## a-SiO2/ZrO_x/a-HfO2 (10.9×10¹⁴ Zr atoms/cm² in the interlayer)
ML-DFT-r2SCAN results
remark: a learned potential made the glass; this method failed a lab check; the HfO2 is largely crystalline
Vth shift: -0.091 V

## cubic La3GeN(110) surface (Pm-3m)
an ML model of the study of adsorption in HSE06+D4 (starting from r2SCAN's structures) results
NH3 adsorption energy (HSE06+D4): -0.94 eV

## orthorhombic Ru5Rh7 (Cmmm), (Rh_Ru + Ru_Rh) defect complex, charge: 0
ML-DFT-r2SCAN results
formation energy of a pair of neighbouring anti-site defects: -0.11 eV

## triclinic Sm3AuO6 (P-1)
ML-DFT-r2SCAN results
electron band mass: 1.78 m0

## I impurity in Ni at T = 500 K
ML-DFT-r2SCAN results
intergranular segregation free energy: -1.34 eV

## PbHf0.25Ge0.75O3/Ba0.5Pb0.5TiO3 on SrHfO3(001)
an ML model of a dielectric-dependent hybrid with spin–orbit coupling results
remark: this method failed a lab check
valence band offset (PbHf0.25Ge0.75O3 relative to Ba0.5Pb0.5TiO3): 0.02 eV

## monoclinic Hf4Mn13Fe2Cu14 (C2/m)
an ML model of the bands' velocities (r2SCAN, with PBEsol's spin-orbit correction) results
intraband plasma energy at the r2SCAN level: 2.01 eV

## HoBO3 (R-3c)
ML-DFT-r2SCAN results
electron band mass: 0.75 m0

## Ca2V2O7(101) [P-1]/BaTe2(112) [I4/mcm] stack, fit 2
ML-r2SCAN+rVV10 results
remark: this method failed a lab check
work of interfacial separation: 0.71 J m-2

## PtPb4 on a Si(110) substrate
ML-r2SCAN with HSE06 band edges results
remark: this method failed a lab check
n-type Schottky barrier height: 0.67 eV

## amorphous Si13Se65Te22
ML-r2SCAN+rVV10 results
remark: a learned potential made the glass
gravimetric density: 4.32 g/cc

## orthorhombic Ni2RhIr2 (Immm)
ML-DFT-r2SCAN results
estimated VBM–CBM gap: 0.00 eV

## orthorhombic SrRbAsO4 (Cmcm), antisite Sr on the Rb sublattice
ML-r2SCAN with HSE06 band edges results
remark: further charges may be stable
(0/+1) level relative to the valence band maximum: 4.94 eV

## CaGe2S5 (Cmce), (021) surface
ML-DFT-r2SCAN results
IP: 6.27 eV

## monoclinic ScZrCu(21-1) surface (C2/m)
ML-DFT-r2SCAN results
γ_surf: 1.58 J m-2

## Ag18PdN6C5O18 (P1)
ML-DFT-r2SCAN results
estimated VBM–CBM gap: 0.74 eV

## hexagonal TiCrB4(10-12) surface (P6/mmm)
ML-RPBE results
RPBE-calculated hydrogen adsorption energy ΔE_H*: -0.67 eV

## monoclinic C14H10ClP (P21)
ML-r2SCAN+rVV10 results
effective mass of a hole (m*h): 7.6 m0

## Ti4GeC2As (P63mc), (20-21) surface
ML-DFT-r2SCAN results
work function Φ: 3.98 eV

## orthorhombic ordered Hf0.5Ti0.5Mg2GaCu(010) surface (Cmm2)
ML-DFT-r2SCAN results
work function Φ: 3.43 eV

## orthorhombic Ag3CrCl6 (Pna21)
ML-r2SCAN+rVV10 results
estimated VBM–CBM gap: 1.60 eV

## orthorhombic BaGaO3 (C2221)
ML-r2SCAN+U results
bulk modulus K: 83 GPa

## SrMnSbF (P4/nmm)
ML-PBEsol+U results
remark: without LO-TO splitting
ω_max(Γ): 257 1/cm

## Zr3Ti3Pb4Se8O8 (P-1)
ML-r2SCANh results
E_f: -2.15 eV/atom